α-MoB(001)/trigonal GeO<sub>2</sub>(10-11) stack, lattice match 4; ML-r2SCAN+rVV10 with HSE06 band edges (remark: this method failed a lab check); p-type SBH: 4.31 eV
tetragonal FePt(100)/trigonal Si<sub>3</sub>N<sub>4</sub>(10-10) stack; ML-r2SCAN+rVV10 with HSE06 band edges (remark: this method failed a lab check); p-type SBH: 2.11 eV
hcp Er(0001)/rhombohedral RbLaO<sub>2</sub>(0001) stack; ML-r2SCAN+rVV10 with HSE06 band edges (remark: this method failed a lab check; 4f levels left out); p-type SBH: 0.61 eV
cubic ScPt(111)/orthorhombic MgB<sub>4</sub>(001) stack; ML-r2SCAN+rVV10 with HSE06 band edges (remark: this method failed a lab check); p-type SBH: -0.17 eV
P63/mmc Ru(0001) on I-42d AgAlS2(103); ML-r2SCAN+rVV10 with HSE06 band edges (remark: this method failed a lab check); p-type SBH: 1.89 eV
hexagonal BaNiO3(10-10) covered by fluorite-type NiSi2(111); ML-r2SCAN+rVV10 with HSE06 band edges (remark: this method failed a lab check); p-type SBH: 2.63 eV
P63/mmc La(0001) on I41/a CaWO4(001); ML-r2SCAN+rVV10 with HSE06 band edges (remark: this method failed a lab check); p-type SBH: 5.02 eV
orthorhombic ScGe<sub>2</sub>(010)/tetragonal BaHfN<sub>2</sub>(001) stack; ML-r2SCAN+rVV10 with HSE06 band edges (remark: this method failed a lab check); p-type SBH: 1.06 eV
orthorhombic Co<sub>2</sub>Si(001)/hexagonal GaN(10-10) stack; ML-r2SCAN+rVV10 with HSE06 band edges (remark: this method failed a lab check); p-type SBH: 2.07 eV
monoclinic Ta<sub>2</sub>Se<sub>3</sub>(10-1)/cubic MgS(100) stack; ML-r2SCAN+rVV10 with HSE06 band edges (remark: this method failed a lab check); p-type SBH: 1.46 eV
hexagonal NiAs(10-10)/cubic LiBr(110) stack, lattice match 2; ML-r2SCAN+rVV10 with HSE06 band edges (remark: this method failed a lab check); p-type SBH: 2.39 eV
Pm-3m LaSn3(100) on F-43m InSb(111)A; ML-r2SCAN+rVV10 with HSE06 band edges (remark: this method failed a lab check); p-type SBH: 0.16 eV
P63/mmc MnAs(10-11) on R-3m RbDyO2(10-14); ML-r2SCAN+rVV10 with HSE06 band edges (remark: this method failed a lab check; 4f levels left out); p-type SBH: 3.44 eV
trigonal Ti<sub>3</sub>O(0001)/hexagonal LiO(0001) stack; ML-r2SCAN+rVV10 with HSE06 band edges (remark: this method failed a lab check); p-type SBH: 2.07 eV
antifluorite Rh<sub>2</sub>P(111)/post-perovskite CaPtO<sub>3</sub>(001) stack; ML-r2SCAN+rVV10 with HSE06 band edges (remark: this method failed a lab check); p-type SBH: 1.35 eV
L12 VRh<sub>3</sub>(100)/cubic MnS(100) stack; ML-r2SCAN+rVV10 with HSE06 band edges (remark: this method failed a lab check); p-type SBH: 1.63 eV